Approximate values: calculated results with some random noise added.

System: the tungsten-vacancy pair (W_Hf–Va_Zr) in ordered Hf0.5Zr0.5O2 (#7, chemically ordered alloy) (remark: a level of W_Hf–v_Zr may be missing); functional: approximate DFT-HSE06; metastable (4-/5-) thermodynamic transition level below the conduction band edge: about 0.75 eV.
The table lists the approximate DFT-r2SCAN pair binding energy ((La_Hf-Si_Hf)⁰ from La_Hf⁻ + Si_Hf⁺, energy released on pairing) for the lanthanum-silicon pair (La_Hf–Si_Hf) in ordered Hf0.5Zr0.5O2 (#7, chemically ordered alloy) as 0.92 eV.
For the interface segregation energy E_seg with respect to bulk Ge for Al substituting for Ge or Si at the Ge/Si(001) heterointerface (1.69×10¹⁴ cm⁻²), the approximate DFT-r2SCAN value is 0.08 eV.
Approximate DFT-HSE06 | interstitial H at the Si0.5Ge0.5/Si(110) interface (1.19×10¹⁴ cm⁻²) (remark: the alloy is an ordered stand-in) | transfer energy from bulk Si to bulk Si0.5Ge0.5 | about 0.16 eV
For a Ru (20-21) grain boundary with interstitial S at site 1 and substitutional O at the loose site, the approximate HSE06 (Ansatz, on a learned potential's structure, coarse mesh) segregation energy normalised per defect is about -1.91 eV.
With exchange and correlation described by approximate DFT-r2SCAN, the monovacancy formation energy for migration of the Ni_Pt–Va_Pt pair in Pt (#225, fcc) is 0.08 eV.
